Machine-learning estimates for possibly hypothetical materials (not simulated directly):

Compound	Symmetry	Theory	Worst-axis ρ0λ [×10⁻¹⁶ Ω m²]
orthorhombic Ba9Na3NiBi9Pt	Cmcm, No. 63	ML-DFT (r2SCAN)	386
trigonal SrY3Al8	P3m1, No. 156	ML-DFT (r2SCAN)	19.8
tetragonal Zr2PdPt3Si4	P-4m2, No. 115	ML-DFT (r2SCAN)	39.3
ScV4Si3	Amm2	ML-DFT (r2SCAN)	48.4
tetragonal La4Ho16Al5Ge15	P4/mmm, No. 123	ML-DFT (r2SCAN)	77
orthorhombic AlRu2Si2	Fddd, No. 70	ML-DFT (r2SCAN)	46.3
hexagonal VSe (vanadium monoselenide)	P-6m2, No. 187	ML-DFT (r2SCAN)	26.1
tetragonal Sr3CaIn2Re3W12	I-4, No. 82	ML-DFT (r2SCAN)	52
triclinic MgPt6B3	P1, No. 1	ML-DFT (r2SCAN)	33.0
hexagonal TiTe (titanium monotelluride)	P6_3/mmc, No. 194	ML-DFT (r2SCAN)	59
monoclinic Na4HfFeBi3As	P2/m, No. 10	ML-DFT (r2SCAN)	525
orthorhombic Hf4LaC2	Cmcm, No. 63	ML-DFT (r2SCAN)	33.1
tetragonal Mg2Rh4GaIn	P-4m2, No. 115	ML-DFT (r2SCAN)	12.9
orthorhombic ZrTiRu	Cmcm, No. 63	ML-DFT (r2SCAN)	19.8
orthorhombic Au6GeAl6	Immm, No. 71	ML-DFT (r2SCAN)	20.7
monoclinic Pd5Si3	C2/c, No. 15	ML-DFT (r2SCAN)	25.4